Neural-network predictions for known or invented materials (not first-principles results)

ML-r²SCAN+rVV10 gives Pnma Sb2Se3(100) on Pm-3m BaSnO3(100), fit 2 (remark: this method failed a lab check) a work of separation (WoS) of 0.6 J m⁻².
ML-r²SCAN+rVV10 predicts that a cubic CaSe(100)/tetragonal MoO2(100) stack (remark: this method failed a lab check) has a work of separation (WoS) of 0.5 J m⁻².
ML-r²SCAN+rVV10 gives an orthorhombic Na3AgO2(110)/cubic TiN(100) stack (remark: this method failed a lab check) a work of separation (WoS) of 1.4 J m⁻².
ML-r²SCAN+rVV10 predicts that a tetragonal AlInP2(100) [zincblende (110)]/rhombohedral Y2C(0001) stack (remark: this method failed a lab check) has a work of separation (WoS) of 2.4 J m⁻².